A fitted model's guesses for materials that may not exist

Within ML-DFT-r2SCAN, Y₁₅Si₆AsPd (Fmmm) is found to have an average linear thermal expansivity at T = 300 K of 11 ppm/K.
LaFeAl₄ (Pmma) was studied in ML-DFT-r2SCAN, where its average linear thermal expansivity at T = 300 K equals 11 ppm/K.
wurtz-stannite Cu₂CdSiSe₄ was studied in ML-r2SCAN+rVV10, quasi-harmonic to first order, where its r²SCAN orientation-averaged coefficient of linear thermal expansion at 300 K equals 9 ppm/K.
Fe₂NiAl₄ (I-4m2) was studied in ML-r2SCAN, quasi-harmonic to first order, where its r²SCAN orientation-averaged coefficient of linear thermal expansion at 300 K equals 11 ppm/K.
FrCu2SbS4 (I-42m) was studied in ML-DFT-r2SCAN, where its average linear thermal expansivity at T = 300 K equals 18 ppm/K.
Within ML-r2SCAN, quasi-harmonic to first order, ZrCu2Si2 (I4/mmm) is found to have a r²SCAN orientation-averaged coefficient of linear thermal expansion at 300 K of 11 ppm/K.
K₂Pt₃HfS₆ (R-3m) was studied in ML-DFT-r2SCAN, where its average linear thermal expansivity at T = 300 K equals 13 ppm/K.
KNi2Ge2 (I4/mmm) was studied in ML-DFT-r2SCAN, where its average linear thermal expansivity at T = 300 K equals 20 ppm/K.
Nb₉InC₇ (Cm) was studied in ML-r2SCAN, quasi-harmonic to first order, where its r²SCAN orientation-averaged coefficient of linear thermal expansion at 300 K equals 6 ppm/K.
Within ML-DFT-r2SCAN, Mg₅VO₆ (P3m1) is found to have an average linear thermal expansivity at T = 300 K of 10 ppm/K.
Within ML-r2SCAN, quasi-harmonic to first order, ordered Hf₃As₂Se₁.₅S₄.₅ (Cc) is found to have a r²SCAN orientation-averaged coefficient of linear thermal expansion at 300 K of 8 ppm/K.
Within ML-r2SCAN+rVV10, Rb₂Sr₂Ca₅ (P4/nmm) is found to have an average linear thermal expansivity at T = 300 K of 23 ppm/K.
Within ML-DFT-r2SCAN, Ti₇Nb₁₄Co₈Pt₃ (Cmmm) is found to have an average linear thermal expansivity at T = 300 K of 7 ppm/K.
Within ML-r2SCAN, quasi-harmonic to first order, ZrTaNi₂SnN (Pm) is found to have a r²SCAN orientation-averaged coefficient of linear thermal expansion at 300 K of 8 ppm/K.
Within ML-r2SCAN+rVV10, quasi-harmonic to first order, K3As (Fm-3m) is found to have a r²SCAN orientation-averaged coefficient of linear thermal expansion at 300 K of 38 ppm/K.
Ge₁₀Al₃Sb₃ (P-62m) was studied in ML-r2SCAN, quasi-harmonic to first order, where its r²SCAN orientation-averaged coefficient of linear thermal expansion at 300 K equals 6 ppm/K.
Within ML-r2SCAN, quasi-harmonic to first order, Mn₇Pt₄Al₅ (P4mm) is found to have a r²SCAN orientation-averaged coefficient of linear thermal expansion at 300 K of 14 ppm/K.
Within ML-r2SCAN, quasi-harmonic to first order, Li₂ScGe₂ (I4/mmm) is found to have a r²SCAN orientation-averaged coefficient of linear thermal expansion at 300 K of 20 ppm/K.
NiSb₂ (Fm-3m) was studied in ML-DFT-r2SCAN, where its average linear thermal expansivity at T = 300 K equals 13 ppm/K.
Y2MgCo (P4/mmm) was studied in ML-r2SCAN, quasi-harmonic to first order, where its r²SCAN orientation-averaged coefficient of linear thermal expansion at 300 K equals 12 ppm/K.
CoNi₄ (Cmmm) was studied in ML-r2SCAN, quasi-harmonic to first order, where its r²SCAN orientation-averaged coefficient of linear thermal expansion at 300 K equals 11 ppm/K.
Cr₃W₂O₁₅ (I-4) was studied in ML-r2SCAN, quasi-harmonic to first order, where its r²SCAN orientation-averaged coefficient of linear thermal expansion at 300 K equals 17 ppm/K.
SiTe₇Ir₂Rh₂ (Pa-3) was studied in ML-r2SCAN, quasi-harmonic to first order, where its r²SCAN orientation-averaged coefficient of linear thermal expansion at 300 K equals 8 ppm/K.
Within ML-r2SCAN, quasi-harmonic to first order, MgScZrN₃ (P3m1) is found to have a r²SCAN orientation-averaged coefficient of linear thermal expansion at 300 K of 9 ppm/K.
Cu₄SiP (Pmmn) was studied in ML-r2SCAN, quasi-harmonic to first order, where its r²SCAN orientation-averaged coefficient of linear thermal expansion at 300 K equals 18 ppm/K.
Y2ErAl5Pt6 (Im-3m) was studied in ML-r2SCAN+rVV10, where its average linear thermal expansivity at T = 300 K equals 9 ppm/K.
ZnIn2GeSb4 (I-4) was studied in ML-r2SCAN+rVV10, quasi-harmonic to first order, where its r²SCAN orientation-averaged coefficient of linear thermal expansion at 300 K equals 6 ppm/K.
Within ML-DFT-r2SCAN, Ga₆Ge₅ (R-3c) is found to have an average linear thermal expansivity at T = 300 K of 11 ppm/K.
La₃Bi₂Se (P-3m1) was studied in ML-DFT-r2SCAN, where its average linear thermal expansivity at T = 300 K equals 11 ppm/K.
MgTi₃Ru₄ (Cmmm) was studied in ML-r2SCAN, quasi-harmonic to first order, where its r²SCAN orientation-averaged coefficient of linear thermal expansion at 300 K equals 7 ppm/K.
Within ML-r2SCAN, quasi-harmonic to first order, WBBe (Ima2) is found to have a r²SCAN orientation-averaged coefficient of linear thermal expansion at 300 K of 6 ppm/K.
Sr6SnO8 (Fm-3m) was studied in ML-DFT-r2SCAN, where its average linear thermal expansivity at T = 300 K equals 11 ppm/K.